Estimates, from a fitted model

Columns: ML-estimated thermal conductivity κ [W/(m K)]; ML-estimated compression modulus [GPa]
MgMn2C2O7: 3.70, 110
Er$_3$HBr$_{10}$: 0.71, 17
rubidium thallium telluride (RbTlTe): 0.57, 16
dicobalt trioxide: 17.2, 240
Ca4SmAs3O10: 1.71, 70
SmIn0.2Cr0.8S3: 1.17, 90
Zn3Cd2In6Te12Se2: 1.35, 33
Zn4OSe2Te: 2.44, 72
CeP$_{12}$Zn$_4$: 3.34, 66
Pbca ZnP: 3.15, 80
zirconium aluminum silicide (Zr$_5$Al$_{0.77}$Si$_{2.23}$): 11.9, 120
I41/amd Sc4Si2S3O7: 4.69, 140
Ca3Mo2O7: 3.99, 140
La2Eu2Fe2Si6O21: 3.70, 140
KBiTe2: 0.78, 28
BiCdSCl$_2$ (Cmcm, #63): 0.59, 39